Surrogate-model predictions

YF3 (Pnma), interstitial W atoms, q = +4, orthorhombic; ML-estimated r2SCAN; rate-limiting migration barrier: 2.25 eV
SiC (F-43m), vacancy-mediated Bi_C (V_C partner) with charge -2, 3C; estimated r2SCAN; migration barrier: 4.84 eV